Estimates for ideal, clean interfaces

P41212 SiO2(001) on Fm-3m KCl(100) by estimated r2SCAN+rVV10 -> work of separation 0.79 J/m2
P4/mmm PdHg(110) on Pnma Sn2S3(001) by estimated r2SCAN+rVV10 (remark: this method failed a lab check: work of separation) -> work of separation 0.76 J/m2
TiAl₃(001)/Bi₂OS₂(001) interface by estimated r2SCAN+rVV10 (remark: this method failed a lab check: work of separation) -> work of separation 1.94 J/m2
Pm-3m ScPt3(110) on Pmmn CuTe(001) by estimated r2SCAN+rVV10 -> work of separation 1.83 J/m2
Pt₂Ge₃(100)/PtCoO₂(11-20) interface by estimated r2SCAN+rVV10 -> work of separation 2.58 J/m2
FeSi(110)/SrHBr(001) interface by estimated r2SCAN+rVV10 -> work of separation 0.3 J/m2
P21/m MoTe2(001) on P21/c Ba2TiO4(010) by estimated r2SCAN+rVV10 (remark: this method failed a lab check: work of separation) -> work of separation 0.33 J/m2
SrMoO₄(001)/NaInSe₂(01-12) interface by estimated r2SCAN+rVV10 -> work of separation 0.36 J/m2
NbAs(001)/YNi₂(100) interface by estimated r2SCAN+rVV10 -> work of separation 3.78 J/m2
AgScSe₂(0001)/Sr₃GaN₃(0001) interface by estimated r2SCAN+rVV10 -> work of separation 1.46 J/m2
Ni₂In₃(10-10)/ZnSiO₃(100) interface by estimated r2SCAN+rVV10 (remark: this method failed a lab check: work of separation) -> work of separation 1.69 J/m2
Pm-3m TbMg(100) on Fm-3m Rb2O(110) by estimated r2SCAN+rVV10 (remark: this method failed a lab check: work of separation) -> work of separation 1.37 J/m2